Q: What does an ML model of a dielectric-dependent hybrid + spin-orbit coupling give for the interface of BaZr$_{0.5}$Ti$_{0.5}$O$_3$ with KTaO$_3$, strained to CaHf$_{0.75}$Ti$_{0.25}$O$_3$ (001) (remark: this method failed a lab check)?
A: The conduction-band offset (KTaO$_3$ minus BaZr$_{0.5}$Ti$_{0.5}$O$_3$) is -0.4 eV.

Task: estimate the ML model of a dielectric-dependent hybrid + spin-orbit coupling result for the interface of β-(In$_{0.125}$Ga$_{0.875}$)$_2$O$_3$ with β-(Al$_{0.75}$In$_{0.25}$)$_2$O$_3$, strained to β-Al$_{1.25}$Ga$_{0.75}$O$_3$ (010) (remark: this method failed a lab check).
Answer: conduction-band offset (β-Al$_{1.5}$In$_{0.5}$O$_3$ minus β-In$_{0.25}$Ga$_{1.75}$O$_3$) 1.1 eV

Task: estimate the ML model of a dielectric-dependent hybrid + spin-orbit coupling result for the interface of LaAlO$_3$ with LaLuO$_3$, strained to LSAT (001) (remark: this method failed a lab check).
Answer: conduction-band offset (LaLuO$_3$ minus LaAlO$_3$) 1.4 eV

Task: estimate the ML model of a dielectric-dependent hybrid + spin-orbit coupling result for the interface of β-(Al$_{0.375}$Ga$_{0.625}$)$_2$O$_3$ with β-(Al$_{0.625}$Ga$_{0.375}$)$_2$O$_3$, strained to β-Ga$_2$O$_3$ (001) (remark: this method failed a lab check).
Answer: conduction-band offset (β-Al$_{1.25}$Ga$_{0.75}$O$_3$ minus β-Al$_{0.75}$Ga$_{1.25}$O$_3$) 0.5 eV

Task: estimate the ML model of a dielectric-dependent hybrid + spin-orbit coupling result for the interface of KTaO$_3$ with KTa$_{0.25}$Sb$_{0.75}$O$_3$, strained to La$_{0.5}$Y$_{0.5}$Al$_{0.25}$Lu$_{0.75}$O$_3$ (001) (remark: this method failed a lab check).
Answer: conduction-band offset (KTa$_{0.25}$Sb$_{0.75}$O$_3$ minus KTaO$_3$) -1.2 eV

Task: estimate the ML model of a dielectric-dependent hybrid + spin-orbit coupling result for β-Al1.25Ga0.75O3/β-Al0.75Ga1.25O3 on β-Ga2O3(001) (remark: this method failed a lab check).
Answer: conduction-band offset (β-Al$_{0.75}$Ga$_{1.25}$O$_3$ minus β-Al$_{1.25}$Ga$_{0.75}$O$_3$) -0.5 eV

Q: What does an ML model of a dielectric-dependent hybrid + spin-orbit coupling give for the interface of β-Al$_{0.25}$In$_{0.25}$Ga$_{1.5}$O$_3$ with β-(Al$_{0.75}$Ga$_{0.25}$)$_2$O$_3$, strained to β-Al$_{0.25}$In$_{0.5}$Ga$_{1.25}$O$_3$ (010) (remark: this method failed a lab check)?
A: The conduction-band offset (β-Al$_{1.5}$Ga$_{0.5}$O$_3$ minus β-Al$_{0.25}$In$_{0.25}$Ga$_{1.5}$O$_3$) is 1.3 eV.

Q: What does an ML model of a dielectric-dependent hybrid + spin-orbit coupling give for β-Al0.75Ga1.25O3/β-Al1.5In0.25Ga0.25O3 on β-Al0.5Ga1.5O3(001) (remark: this method failed a lab check)?
A: The conduction-band offset (β-Al$_{1.5}$In$_{0.25}$Ga$_{0.25}$O$_3$ minus β-Al$_{0.75}$Ga$_{1.25}$O$_3$) is 0.2 eV.

Q: What does an ML model of a dielectric-dependent hybrid + spin-orbit coupling give for the interface of β-(Al$_{0.75}$Ga$_{0.25}$)$_2$O$_3$ with β-Al$_{1.25}$In$_{0.25}$Ga$_{0.5}$O$_3$, strained to β-Ga$_2$O$_3$ (001) (remark: this method failed a lab check)?
A: The conduction-band offset (β-Al$_{1.25}$In$_{0.25}$Ga$_{0.5}$O$_3$ minus β-Al$_{1.5}$Ga$_{0.5}$O$_3$) is -0.6 eV.

Task: estimate the ML model of a dielectric-dependent hybrid + spin-orbit coupling result for CaHfO3/CaSnO3 on KTa0.5Nb0.5O3(001) (remark: this method failed a lab check).
Answer: conduction-band offset (CaSnO$_3$ minus CaHfO$_3$) -2.2 eV

Q: What does an ML model of a dielectric-dependent hybrid + spin-orbit coupling give for BiLu0.75Al0.25O3/AgNb0.5Ta0.5O3 on a (001) KTaO3 substrate (remark: this method failed a lab check)?
A: The conduction-band offset (AgTa$_{0.5}$Nb$_{0.5}$O$_3$ minus BiAl$_{0.25}$Lu$_{0.75}$O$_3$) is -1.1 eV.

Q: What does an ML model of a dielectric-dependent hybrid + spin-orbit coupling give for the interface of KTa$_{0.25}$Nb$_{0.75}$O$_3$ with LaAl$_{0.25}$Sc$_{0.75}$O$_3$, strained to KNbO$_3$ (001) (remark: this method failed a lab check)?
A: The conduction-band offset (LaAl$_{0.25}$Sc$_{0.75}$O$_3$ minus KTa$_{0.25}$Nb$_{0.75}$O$_3$) is 3.3 eV.

Q: What does an ML model of a dielectric-dependent hybrid + spin-orbit coupling give for the interface of La$_{0.5}$Y$_{0.5}$ScO$_3$ with Ba$_{0.5}$Sr$_{0.5}$Hf$_{0.25}$Ti$_{0.75}$O$_3$, strained to LaScO$_3$ (001) (remark: this method failed a lab check)?
A: The conduction-band offset (Ba$_{0.5}$Sr$_{0.5}$Hf$_{0.25}$Ti$_{0.75}$O$_3$ minus La$_{0.5}$Y$_{0.5}$ScO$_3$) is -2.6 eV.

Q: What does an ML model of a dielectric-dependent hybrid + spin-orbit coupling give for the interface of Ba$_{0.5}$Ca$_{0.5}$Zr$_{0.5}$Hf$_{0.5}$O$_3$ with YGaO$_3$, strained to SrTiO$_3$ (001) (remark: this method failed a lab check)?
A: The conduction-band offset (YGaO$_3$ minus Ba$_{0.5}$Ca$_{0.5}$Zr$_{0.5}$Hf$_{0.5}$O$_3$) is 0.4 eV.

Task: estimate the ML model of a dielectric-dependent hybrid + spin-orbit coupling result for PbHfO3/SrHf0.5Ge0.5O3 on NaNbO3(001) (remark: this method failed a lab check).
Answer: conduction-band offset (SrHf$_{0.5}$Ge$_{0.5}$O$_3$ minus PbHfO$_3$) 2.7 eV

Q: What does an ML model of a dielectric-dependent hybrid + spin-orbit coupling give for the interface of LaScO$_3$ with KTaO$_3$, strained to SrTiO$_3$ (001) (remark: this method failed a lab check)?
A: The conduction-band offset (KTaO$_3$ minus LaScO$_3$) is -2.7 eV.

Task: estimate the ML model of a dielectric-dependent hybrid + spin-orbit coupling result for β-In0.5Ga1.5O3/β-Al0.75Ga1.25O3 on β-Ga2O3(001) (remark: this method failed a lab check).
Answer: conduction-band offset (β-Al$_{0.75}$Ga$_{1.25}$O$_3$ minus β-In$_{0.5}$Ga$_{1.5}$O$_3$) 1.0 eV

Q: What does an ML model of a dielectric-dependent hybrid + spin-orbit coupling give for AgNbO3/Ba0.5Ca0.5SnO3 on YInTe3(001) (remark: this method failed a lab check)?
A: The conduction-band offset (Ba$_{0.5}$Ca$_{0.5}$SnO$_3$ minus AgNbO$_3$) is 0.5 eV.

Task: estimate the ML model of a dielectric-dependent hybrid + spin-orbit coupling result for the interface of CaSnO$_3$ with K$_{0.5}$Ag$_{0.5}$TaO$_3$, strained to PbHf$_{0.25}$Sn$_{0.75}$O$_3$ (001) (remark: this method failed a lab check).
Answer: conduction-band offset (K$_{0.5}$Ag$_{0.5}$TaO$_3$ minus CaSnO$_3$) -0.1 eV

Task: estimate the ML model of a dielectric-dependent hybrid + spin-orbit coupling result for the interface of β-Al$_{0.25}$In$_{0.5}$Ga$_{1.25}$O$_3$ with β-Al$_{1.25}$In$_{0.25}$Ga$_{0.5}$O$_3$, strained to β-Ga$_2$O$_3$ (001) (remark: this method failed a lab check).
Answer: conduction-band offset (β-Al$_{1.25}$In$_{0.25}$Ga$_{0.5}$O$_3$ minus β-Al$_{0.25}$In$_{0.5}$Ga$_{1.25}$O$_3$) 0.9 eV

Q: What does an ML model of a dielectric-dependent hybrid + spin-orbit coupling give for the interface of LaScO$_3$ with BaSnO$_3$, strained to BaSn$_{0.5}$Ti$_{0.5}$O$_3$ (001) (remark: this method failed a lab check)?
A: The conduction-band offset (BaSnO$_3$ minus LaScO$_3$) is -3.4 eV.

Q: What does an ML model of a dielectric-dependent hybrid + spin-orbit coupling give for the interface of Ca$_{0.5}$Pb$_{0.5}$Hf$_{0.25}$Sn$_{0.75}$O$_3$ with KTaO$_3$, strained to SrSn$_{0.5}$Ti$_{0.5}$O$_3$ (001) (remark: this method failed a lab check)?
A: The conduction-band offset (KTaO$_3$ minus Ca$_{0.5}$Pb$_{0.5}$Hf$_{0.25}$Sn$_{0.75}$O$_3$) is -1.3 eV.

Q: What does an ML model of a dielectric-dependent hybrid + spin-orbit coupling give for PbHf0.5Ge0.5O3/PbHfO3 on BaSnO3(001) (remark: this method failed a lab check)?
A: The conduction-band offset (PbHfO$_3$ minus PbHf$_{0.5}$Ge$_{0.5}$O$_3$) is 0.3 eV.

Task: estimate the ML model of a dielectric-dependent hybrid + spin-orbit coupling result for the interface of Ca$_{0.5}$Pb$_{0.5}$Zr$_{0.5}$Hf$_{0.5}$O$_3$ with LaScO$_3$, strained to BaSn$_{0.5}$Ti$_{0.5}$O$_3$ (001) (remark: this method failed a lab check).
Answer: conduction-band offset (LaScO$_3$ minus Ca$_{0.5}$Pb$_{0.5}$Zr$_{0.5}$Hf$_{0.5}$O$_3$) 0.7 eV

Q: What does an ML model of a dielectric-dependent hybrid + spin-orbit coupling give for the interface of PbSnO$_3$ with KTa$_{0.75}$Nb$_{0.25}$O$_3$, strained to LaAlO$_3$ (001) (remark: this method failed a lab check)?
A: The conduction-band offset (KTa$_{0.75}$Nb$_{0.25}$O$_3$ minus PbSnO$_3$) is -0.5 eV.

Task: estimate the ML model of a dielectric-dependent hybrid + spin-orbit coupling result for the interface of BiAlO$_3$ with La$_{0.5}$Y$_{0.5}$ScO$_3$, strained to CaHfO$_3$ (001) (remark: this method failed a lab check).
Answer: conduction-band offset (La$_{0.5}$Y$_{0.5}$ScO$_3$ minus BiAlO$_3$) 2.9 eV

Q: What does an ML model of a dielectric-dependent hybrid + spin-orbit coupling give for La0.5Bi0.5ScO3/CaSnO3 on SrTiO3(001) (remark: this method failed a lab check)?
A: The conduction-band offset (CaSnO$_3$ minus La$_{0.5}$Bi$_{0.5}$ScO$_3$) is -0.3 eV.

Q: What does an ML model of a dielectric-dependent hybrid + spin-orbit coupling give for the interface of KTa$_{0.5}$Nb$_{0.5}$O$_3$ with BaTi$_{0.25}$Ge$_{0.75}$O$_3$, strained to BiScO$_3$ (001) (remark: this method failed a lab check)?
A: The conduction-band offset (BaTi$_{0.25}$Ge$_{0.75}$O$_3$ minus KTa$_{0.5}$Nb$_{0.5}$O$_3$) is -0.1 eV.

Q: What does an ML model of a dielectric-dependent hybrid + spin-orbit coupling give for the interface of KTaO$_3$ with Ca$_{0.5}$Pb$_{0.5}$SnO$_3$, strained to AgTaO$_3$ (001) (remark: this method failed a lab check)?
A: The conduction-band offset (Ca$_{0.5}$Pb$_{0.5}$SnO$_3$ minus KTaO$_3$) is 0.6 eV.

Task: estimate the ML model of a dielectric-dependent hybrid + spin-orbit coupling result for the interface of SrGeO$_3$ with AgTaO$_3$, strained to La$_{0.5}$Bi$_{0.5}$GaO$_3$ (001) (remark: this method failed a lab check).
Answer: conduction-band offset (AgTaO$_3$ minus SrGeO$_3$) 1.4 eV

Q: What does an ML model of a dielectric-dependent hybrid + spin-orbit coupling give for the interface of Sr$_{0.5}$Pb$_{0.5}$Sn$_{0.5}$Ti$_{0.5}$O$_3$ with CaSnO$_3$, strained to KTa$_{0.75}$Sb$_{0.25}$O$_3$ (001) (remark: this method failed a lab check)?
A: The conduction-band offset (CaSnO$_3$ minus Sr$_{0.5}$Pb$_{0.5}$Sn$_{0.5}$Ti$_{0.5}$O$_3$) is -0.5 eV.

Q: What does an ML model of a dielectric-dependent hybrid + spin-orbit coupling give for the interface of β-(Al$_{0.625}$Ga$_{0.375}$)$_2$O$_3$ with β-(Al$_{0.25}$Ga$_{0.75}$)$_2$O$_3$, strained to β-Ga$_2$O$_3$ (001) (remark: this method failed a lab check)?
A: The conduction-band offset (β-Al$_{0.5}$Ga$_{1.5}$O$_3$ minus β-Al$_{1.25}$Ga$_{0.75}$O$_3$) is -0.7 eV.